Rough figures, taken from calculations and perturbed at random

monoclinic HfO2, indium substituting for hafnium paired with zirconium at a hafnium site / approximate HSE06 / 0/-1 thermodynamic level (from VBM) 0.88 eV
alpha-Al2O3, Ga at a site normally held by Al with La substituting for Al as its nearest neighbour / approximate HSE06 / thermodynamic +1/0 level above the valence band 0.76 eV
wurtzite GaN, Mn-on-Ga substitution paired with Ca substituting for Ga at nearest-neighbour distance / approximate HSE06 / +1/0 level, VBM-referenced 0.74 eV
β-Ga2O3, Ca_Ga substitutional defect next to Ti on the Ga sublattice / approximate HSE06 (remark: at or just beyond a band edge in HSE06) / 0/-1 level relative to the VBM 3.88 eV